Estimated by a model fitted to DFT

GaN (0001)A [P6_3mc] with an Y2C (0001) [R-3m] overlayer | estimated r²SCAN+rVV10 (remark: this method failed a lab check: work of separation) | work of separation W_sep 3.7 J/m2
GeTe (11-20) [R3m] with a Bi3Se4 (0001) [R-3m] overlayer | estimated r²SCAN+rVV10 (remark: this method failed a lab check: work of separation) | work of separation W_sep 0.3 J/m2
KErTe2 (10-14) [R-3m] with a Li2ZrF6 (10-10) [P-31m] overlayer | estimated r²SCAN+rVV10 | work of separation W_sep 0.5 J/m2
YOF (0001) [R-3m] with a FeF2 (001) [P4_2/mnm] overlayer | estimated r²SCAN+rVV10 | work of separation W_sep 0.8 J/m2